Estimates, from a fitted model

Columns: ML-estimated energy gap [eV]; ML-estimated enthalpy of formation [eV/atom]
InSb0.1P0.9 | 1.12 -0.32
Fe2(TiO3)3 | 2.05 -2.7
K0.01Na0.99ScTe2 | 1.42 -1.4
NaSm(SbS3)2 | 1.56 -1.0
Ge2SO5 | 4.77 -1.6
Cd3Se4Zn | 1.84 -0.75
Cs2Se0.03S0.97 | 3.21 -1.3
Cd5(GaSe4)2 | 1.90 -0.71
Ag2SiS2Te | 1.99 -0.37
BaIn2GeSe6 | 2.11 -0.9
Na2CdSiS4 | 3.31 -1.1
AlAs0.77Sb0.23 | 1.75 -0.50
K4Zr3S15 | 2.43 -1.3
ErSeBr | 3.06 -2.1
AgGeTaSe5 | 1.23 -0.51
Li2Cd0.05Zn0.95GeSe4 | 2.14 -0.9
Pb0.7Cd0.3O [Fm-3m] | 2.28 -1.1
KY3S4F2 | 3.16 -2.8
Li0.83Ag0.17AlSe2 | 3.31 -1.2
K3Bi2S4IO20 | 3.31 -1.5
CsLi3Pr2S5 | 2.79 -1.9
TlAgS2 | 1.31 -0.19
Br2ClCsPb | 2.48 -1.5
NaCu0.92Zn0.08PO4 | 2.90 -2.1